# Machine-learning estimates for possibly hypothetical materials

crystal & space group & system & method & remark & result \\
\hline
(1 1 0)-oriented FrK5F6 surface & C2/m & from the bulk band edges & ML-DFT-r2SCAN & - & ionization potential 6.07 eV \\
CaSnO3/Sr0.5Pb0.5HfO3 interface on La0.5Bi0.5ScO3(001) & - & - & an ML model of a dielectric-dependent hybrid + SOC & this method failed a lab check & electron barrier from the first layer into the second 0.99 eV \\
Ca2ZrTiAs4 & P2/m & - & ML-DFT-r2SCAN & - & shear modulus 50 GPa \\
(0 1 0)-oriented MoPdB surface & Cmcm & - & an ML model of the study of adsorption in HSE06 (starting from r2SCAN's structures) & - & adsorption energy of O by HSE06 0.90 eV \\
Mo54Zr16Co8B22 glass (at.%) & - & - & ML-DFT-r2SCAN & a learned potential made the glass & formation energy -0.01 eV/atom \\
Lu3Te2AsSe & P2_1 & - & ML-DFT-r2SCAN & - & shear modulus 35.5 GPa \\
In0.625Al0.1875Ga0.1875As/In0.8125Ga0.1875As0.4375P0.5625 on In0.625Al0.375As(110) & - & - & ML-HSE06 + SOC & this method failed a lab check & hole barrier from the first layer into the second 0.12 eV \\
(11-21)-oriented HfZr2O3 surface & P-62m & - & ML-DFT-r2SCAN & - & work function 3.26 eV \\
HfSc8Al3Pd12 & Immm & - & ML-DFT-r2SCAN & - & plasma frequency 4.43 eV \\
Li/4H-SiC(0001) Schottky contact & - & - & ML-r2SCAN with HSE06 band edges & this method failed a lab check & electron barrier 1.16 eV \\
Zn(0001) on a MoSi-ended A15-structured Mo3Si(001) substrate & - & - & ML-r2SCAN+rVV10 & this method failed a lab check & work of separation 2.59 J/m² \\
CdAlAsSe & R3m & Li on Cd's site & ML-DD-RSH-CAM & further charges may be stable & transition level above valence band (0/-1) 0.43 eV \\
Mo(100)–1L PbI2 interface & - & - & ML-r2SCAN+rVV10 & - & unrelaxed work of separation 2.60 J/m² \\
La2Y6MnNi4Bi8Rh3 & P-4m2 & - & ML-DFT-r2SCAN & - & plasma frequency 2.24 eV \\
Pb(001) on a B-type pentoxide-structured Ta2O5(100) substrate & - & - & ML-r2SCAN+rVV10 with HSE06 band edges & - & electron barrier 0.40 eV \\
InAs0.5P0.5/GaAs interface on InP(001) & - & - & ML-HSE06 + SOC & this method failed a lab check & electron barrier from the first layer into the second 0.14 eV \\
NaAgV2O4F4 & P-1 & vacant silver site, in the growth that favours it most & ML-r2SCAN with HSE06 band edges & further charges may be stable & formation energy with Fermi level in mid gap 0.57 eV \\
Nb4Re3Te4SeI8 & P-1 & - & ML-r2SCAN+rVV10 & - & electron effective mass 3.0 m_e \\
amorphous Al58Zr42 oxynitride with 24% N & - & - & ML-r2SCAN+rVV10 & a learned potential made the glass & density 4.31 g/cm³ \\
Co(0001) on a fluorite-structured CaF2(110) substrate & - & - & ML-r2SCAN+rVV10 with HSE06 band edges & - & electron barrier 4.28 eV \\
PdSiSe3 & P4212 & Si on Se's site & ML-r2SCAN+rVV10 with HSE06 band edges & further charges may be stable & transition level above valence band (+1/0) 0.60 eV \\
monoclinic MoO2(010)/orthorhombic Ca2Si(100) interface, fit 2 & - & - & ML-r2SCAN+rVV10 & this method failed a lab check & work of separation 1.76 J/m² \\
NaZnP & P4/nmm & carbon incorporated on the phosphorus sublattice & ML-DFT-HSE06 & further charges may be stable & transition level above valence band (0/-1) 0.29 eV \\
Co(10-10)–1L TiS3 interface & - & - & ML-r2SCAN+rVV10 with HSE06 band edges & this method failed a lab check & electron barrier 0.14 eV \\
Ti3CoSi3 & Pnma & neutral vacant cobalt site, Co-rich & ML-DFT-r2SCAN & - & formation energy 1.75 eV \\
Ta2Se–1L PtS2 interface & - & - & ML-r2SCAN+rVV10 & - & unrelaxed work of separation 0.38 J/m² \\
SrTiO3 (strontium titanium oxide) & R3m & titanium interstitial, in the growth that favours it most & ML-r2SCAN with HSE06 band edges & further charges may be stable & formation energy with Fermi level in mid gap -0.82 eV \\
In0.5625Al0.4375As/In0.125Al0.6875Ga0.1875As0.6875Sb0.3125 on InP(001) & - & - & ML-HSE06 + SOC & this method failed a lab check & hole barrier from the first layer into the second -0.24 eV \\
double perovskite barium nickel tungstate & - & vacant oxygen site & ML-r2SCAN with HSE06 band edges & further charges may be stable & transition level above valence band (+1/0) 3.54 eV \\
SiO2–SrO glass (94 mol% SiO2, 6 mol% SrO) & - & - & ML-r2SCAN+rVV10 & a learned potential made the glass & formation energy -3.00 eV/atom \\
Na4WO5 & P-1 & vacant oxygen site & ML-DFT-HSE06 & further charges may be stable & transition level above valence band (+1/0) 4.12 eV \\
Ru(0001)–1L MoSi2N4 interface & - & - & ML-r2SCAN+rVV10 with HSE06 band edges & this method failed a lab check & electron barrier 0.35 eV \\